Estimated by a model fitted to DFT

At the estimated r2SCAN+rVV10 level, Fm-3m Au(110) on Pbcn W2C(010) shows an ideal work of separation (W_sep) of 3.25 J/m².
At the estimated r2SCAN+rVV10 level, silicon ditelluride (10-10) (P-3m1) on alumina(100) (C2/m) (remark: this method failed a lab check: work of separation) shows an ideal work of separation (W_sep) of 0.22 J/m².
At the estimated r2SCAN+rVV10 level, Mo(110) on TiSi2(111) (C49 structure) (remark: this method has passed no lab check, and failed one on pairs that react) shows a separation work of 4.24 J/m².
At the estimated r2SCAN+rVV10 level, AlTi₄N₃(0001) (P6₃/mmc) on aluminum phosphide (111)A (F-43m) (remark: this method failed a lab check: work of separation) shows an ideal work of separation (W_sep) of 3.04 J/m².
According to estimated r2SCAN+rVV10, Ag(001) on TiSi(210) (FeB structure) (remark: this method has passed no lab check, and failed one on pairs that react) has a separation work of 2.12 J/m².
At the estimated r2SCAN+rVV10 level, I4/mcm Ni2B(101) on P-3m1 La2O2S(01-11) (remark: this method failed a lab check: work of separation) shows an ideal work of separation (W_sep) of 1.8 J/m².
At the estimated r2SCAN+rVV10 level, Fm-3m LiCl(100) on P63/mmc Sc2O2S(0001) shows an ideal work of separation (W_sep) of 0.29 J/m².
According to estimated r2SCAN+rVV10, bismuth diselenide (100) (C2/m) on copper indium diselenide (110) (I-42d) has an ideal work of separation (W_sep) of 0.72 J/m².